Estimates from a network trained on simulations for known or invented materials (not calculations).

Within ML-r²SCAN, Ag3Cl2F (P2/m) is found to have a transverse sound speed of 1.133 km/s. Ca2NbN3 (Cmc21) was studied in ML-HSE06, where its birefringence equals 0.096.